# Machine-learning estimates for known or invented materials (not first-principles results)

| crystal | symmetry | theory | optical dielectric constant (real part, 633 nm) |
|---|---|---|---|
| tetragonal Sn2Rh2La | I4/mmm, #139 | ML-r²SCAN | 1.6 |
| cubic Bi12Rh4Ba | Im-3, #204 | ML-r2SCAN+rVV10 | -1.3 |